Machine-learning estimates (not calculations).

According to ML-r²SCAN, Ca₂InZn₃ [Fmmm, orthorhombic] has a lowest unscreened intraband plasma energy over electric-field directions of 4.5 eV.
At the ML-r²SCAN level, HfMg [P3̄m1, trigonal] shows a lowest unscreened intraband plasma energy over electric-field directions of 2.4 eV.
At the ML-r²SCAN level, Au₄InP₁₀ [R3m, rhombohedral] shows a lowest unscreened intraband plasma energy over electric-field directions of 1.8 eV.
At the ML-r²SCAN level, Bi₈La₈Pt₃Zn [P2/m, monoclinic] shows a lowest unscreened intraband plasma energy over electric-field directions of 1.3 eV.
At the ML-r²SCAN level, GeIn₂La₂ [C2/c, monoclinic] shows a lowest unscreened intraband plasma energy over electric-field directions of 2.0 eV.
At the ML-r²SCAN level, AgAlSi₂ [R3̄m, rhombohedral] shows a lowest unscreened intraband plasma energy over electric-field directions of 3.9 eV.
At the ML-r²SCAN level, LaPtRhSe [P3̄m1, trigonal] shows a lowest unscreened intraband plasma energy over electric-field directions of 1.3 eV.
According to ML-r²SCAN, FeGa₂Lu [Pnma, orthorhombic] has a lowest unscreened intraband plasma energy over electric-field directions of 1.6 eV.
At the ML-r²SCAN level, AlGaGeTa₅ [Fmmm, orthorhombic] shows a lowest unscreened intraband plasma energy over electric-field directions of 2.7 eV.
According to ML-r²SCAN, BaGe₂MgNaZn₂ [Imm2, orthorhombic] has a lowest unscreened intraband plasma energy over electric-field directions of 2.0 eV.
According to ML-r²SCAN, Ir₃Rh₅ [P4/mmm, tetragonal] has a lowest unscreened intraband plasma energy over electric-field directions of 8.2 eV.
At the ML-r²SCAN level, CaCu₄Ga₆ [P6̄m2, hexagonal] shows a lowest unscreened intraband plasma energy over electric-field directions of 4.8 eV.
According to ML-r²SCAN, LaPtRhSb₂ [P4/nmm, tetragonal] has a lowest unscreened intraband plasma energy over electric-field directions of 2.8 eV.
At the ML-r²SCAN level, Pt₃Sc [Pmmn, orthorhombic] shows a lowest unscreened intraband plasma energy over electric-field directions of 3.3 eV.
According to ML-r²SCAN, MgTaIr4 [C2/m] has a lowest unscreened intraband plasma energy over electric-field directions of 3.6 eV.
According to ML-r²SCAN, NiPt₂V [I4/mmm, tetragonal] has a lowest unscreened intraband plasma energy over electric-field directions of 3.9 eV.